Estimates, from a fitted model

For each compound: ML-estimated average atomic volume [Å³]; ML-estimated enthalpy of formation [eV/atom]
Rb$_{4}$Sb$_{9}$Se$_{9}$ | 33.0 -0.55
Al$_{7}$H$_{6}$IN$_{3}$O | 13.85 -0.96
Ca$_{5}$Ge$_{2}$C$_{2}$O$_{13}$ | 12.64 -2.67
RbNaMg2Ge4O10F2 (C2/m) | 13.25 -2.42
GaKCl$_{3}$ | 27.9 -1.72
Cs$_{2}$H$_{4}$MoNCl$_{5}$O$_{3}$ | 20.3 -1.33
C3Ca2Mo2 | 15.24 -0.20
IrPdF$_{6}$ | 13.22 -1.51
MgAs | 21.7 -0.59
CrSrAs$_{2}$O$_{7}$ (P$\bar{1}$) | 13.49 -2.12
GdSb$_{4}$Mn$_{3}$O$_{12}$ | 13.56 -2.03
K1.8Rb0.2HgO2 | 22.0 -1.22
Fe$_{2}$Sr$_{4}$S$_{4}$I$_{5}$ | 30.0 -1.64
Ba$_{3}$Zn$_{2}$P$_{2}$H$_{4}$CO$_{14}$ | 12.03 -2.31
Ba$_{2}$Al$_{2}$Se$_{5}$ | 29.1 -1.73
Ca3GeO5 | 14.00 -2.97